Estimates, from a fitted model

For each compound: ML-estimated Young's modulus [GPa]; ML-estimated modulus of compression [GPa]
Hf2 N2 O3 Y3: 247, 180
Ni0.6Cu0.4: 186, 170
Ge4 Tb2 Ti3: 159, 100
YPd₂.₉₇Ni₀.₀₃: 168, 140
Hf₀.₄Pt₀.₆: 199, 210
GdB3.6C2.4: 267, 160
Er₀.₆₆₇Yb₀.₆₆₇Lu₀.₆₆₇Ti₀.₅Si₁.₅O₇: 204, 160
FeCo2Sn0.8Ge0.2: 176, 180
Mn₀.₁Re₀.₉: 422, 350
Co₂MnSi₀.₂Zn₀.₈ (Fm3̄m): 222, 180
Ag1 Sb1 Zn1 (P6₃/mmc): 51, 63
Ti₀.₄₉W₀.₅₁C: 519, 330
H4 P6 Sc1: 45.2, 24
Al₀.₁B₀.₉P: 306, 160
Ir6 K3 O36 Y14: 155, 150
TaVCr2O8: 211, 130